ML estimates for real and hypothetical materials

formula & space group & method & minimum plasma frequency [eV] \\
\hline
La$_{2}$Sn$_{4}$Al$_{3}$Sb & P$\bar{4}$m2 & ML-r2SCAN meta-GGA & 2.32 \\
V$_{4}$C$_{2}$SbSi & P$\bar{6}$m2 & ML-r2SCAN meta-GGA & 2.79 \\
MgAg$_{6}$B$_{6}$W$_{3}$ & P1 & ML-r2SCAN meta-GGA & 2.20 \\
NbMnP$_{2}$ & Pnma & ML-r2SCAN meta-GGA & 1.56 \\
La2MgRh2Sn3 & Cm & ML-r2SCAN meta-GGA & 2.42 \\
ScBi$_{2}$ & Imma & ML-r2SCAN meta-GGA & 2.87 \\
Ca$_{2}$NiB$_{2}$Ga$_{3}$ & Cm & ML-r2SCAN meta-GGA & 2.67 \\
Mg2PtSn & P21/m & ML-r2SCAN meta-GGA & 4.13 \\